Neural-network predictions for known or invented materials.

We ran ML-r²SCAN+rVV10 shifted to the HSE06 gap on Ba1 C2 K2 O6 [R-3] and found that its direct optical absorption onset E_onset at 10 μm⁻¹ is 7.67 eV.
When K2 N2 O8 U1 [P-3] is calculated with ML-r²SCAN+U shifted to the HSE06 gap, the direct optical absorption onset E_onset at 10 μm⁻¹ is 5.84 eV.
We ran ML-r²SCAN+rVV10 shifted to the HSE06 gap on Al1 Cl8 Co1 Sn1 [Pna21] and found that its direct optical absorption onset E_onset at 10 μm⁻¹ is 3.89 eV.
When MnAs2O6 [C2/m] is calculated with ML-r²SCAN+U shifted to the HSE06 gap, the direct optical absorption onset E_onset at 10 μm⁻¹ is 5.61 eV.
We ran ML-r²SCAN+rVV10 shifted to the HSE06 gap on Hg3Al2Te6 [R3] and found that its direct optical absorption onset E_onset at 10 μm⁻¹ is 2.28 eV.
When Cu1 S1 Sc1 Te1 [R3m] is calculated with ML-r²SCAN+rVV10 shifted to the HSE06 gap, the direct optical absorption onset E_onset at 10 μm⁻¹ is 2.13 eV.
We ran ML-r²SCAN+rVV10 shifted to the HSE06 gap on Br8 Fr1 Rb1 Tl2 [I-4] and found that its direct optical absorption onset E_onset at 10 μm⁻¹ is 3.30 eV.
When RbLiTlI3 [P21/m] is calculated with ML-r²SCAN+rVV10 shifted to the HSE06 gap, the direct optical absorption onset E_onset at 10 μm⁻¹ is 4.52 eV.
We ran ML-r²SCAN+rVV10 shifted to the HSE06 gap on Be1 Hg1 O2 [Cccm] and found that its direct optical absorption onset E_onset at 10 μm⁻¹ is 3.80 eV.
We ran ML-r²SCAN+rVV10 shifted to the HSE06 gap on Ca1 Cd2 Te3 [Cc] and found that its direct optical absorption onset E_onset at 10 μm⁻¹ is 3.12 eV.
We ran ML-r²SCAN+rVV10 shifted to the HSE06 gap on Cd1 Pa1 Sb3 Sr1 [C2/m] and found that its direct optical absorption onset E_onset at 10 μm⁻¹ is 1.44 eV.
When Rb6Ca13N2F26 [P21/c] is calculated with ML-r²SCAN+U shifted to the HSE06 gap, the direct optical absorption onset E_onset at 10 μm⁻¹ is 5.71 eV.
We ran ML-r²SCAN+U+rVV10 shifted to the HSE06 gap on Ag3 Br12 Cl4 Ga1 Rh2 [Cmce] and found that its direct optical absorption onset E_onset at 10 μm⁻¹ is 1.15 eV.
We ran ML-r²SCAN+U+rVV10 shifted to the HSE06 gap on Ge1 I4 Mg1 [C2/m] and found that its direct optical absorption onset E_onset at 10 μm⁻¹ is 3.49 eV.
When Sr6As2PBr3 [Pm] is calculated with ML-r²SCAN+rVV10 shifted to the HSE06 gap, the direct optical absorption onset E_onset at 10 μm⁻¹ is 2.69 eV.
We ran ML-r²SCAN+U+rVV10 shifted to the HSE06 gap on Cl6 Li1 W1 [Ama2] and found that its direct optical absorption onset E_onset at 10 μm⁻¹ is 2.36 eV.
We ran ML-r²SCAN shifted to the HSE06 gap on F8 Li2 Mg1 Ru1 [Cmmm] and found that its direct optical absorption onset E_onset at 10 μm⁻¹ is 5.77 eV.
When C4H3MgCl2N2 [P21/c] is calculated with ML-r²SCAN+rVV10 shifted to the HSE06 gap, the direct optical absorption onset E_onset at 10 μm⁻¹ is 3.95 eV.
When Cl1 H16 N2 O2 P1 Si17 [P-1] is calculated with ML-r²SCAN+rVV10 shifted to the HSE06 gap, the direct optical absorption onset E_onset at 10 μm⁻¹ is 3.45 eV.
When Ag1 O6 P1 Sc2 [C2/c] is calculated with ML-r²SCAN+rVV10 shifted to the HSE06 gap, the direct optical absorption onset E_onset at 10 μm⁻¹ is 5.98 eV.
When In3GaI12O36 [P63] is calculated with ML-r²SCAN shifted to the HSE06 gap, the direct optical absorption onset E_onset at 10 μm⁻¹ is 5.07 eV.
We ran ML-r²SCAN shifted to the HSE06 gap on YKW2O8 [I-4m2] and found that its direct optical absorption onset E_onset at 10 μm⁻¹ is 6.30 eV.
When Cs2 F5 Ni1 [P4/mmm] is calculated with ML-r²SCAN+U shifted to the HSE06 gap, the direct optical absorption onset E_onset at 10 μm⁻¹ is 5.24 eV.
When As1 Ba1 O5 Sc1 [C2/c] is calculated with ML-r²SCAN shifted to the HSE06 gap, the direct optical absorption onset E_onset at 10 μm⁻¹ is 5.99 eV.
When Pb2VO(PO4)2 [P21/c] is calculated with ML-r²SCAN+U shifted to the HSE06 gap, the direct optical absorption onset E_onset at 10 μm⁻¹ is 5.78 eV.
We ran ML-r²SCAN shifted to the HSE06 gap on Gd3Tm3SeO12 [R-3] and found that its direct optical absorption onset E_onset at 10 μm⁻¹ is 4.88 eV.
We ran ML-r²SCAN shifted to the HSE06 gap on Np1 O8 S2 Y1 [C2/m] and found that its direct optical absorption onset E_onset at 10 μm⁻¹ is 5.98 eV.
We ran ML-r²SCAN shifted to the HSE06 gap on Ca4 F24 K1 Na3 Y4 [P3] and found that its direct optical absorption onset E_onset at 10 μm⁻¹ is 10.08 eV.
When LuNa(CO3)2 [P1] is calculated with ML-r²SCAN shifted to the HSE06 gap, the direct optical absorption onset E_onset at 10 μm⁻¹ is 7.75 eV.
When LiTlHgS2 [C2/m] is calculated with ML-r²SCAN shifted to the HSE06 gap + spin-orbit coupling, the direct optical absorption onset E_onset at 10 μm⁻¹ is 2.47 eV.
When Ag1 Br2 Cl6 Pd1 Sc2 [R3] is calculated with ML-r²SCAN shifted to the HSE06 gap, the direct optical absorption onset E_onset at 10 μm⁻¹ is 1.83 eV.
We ran ML-r²SCAN+rVV10 shifted to the HSE06 gap on C12H10MnN8 [P-1] and found that its direct optical absorption onset E_onset at 10 μm⁻¹ is 3.53 eV.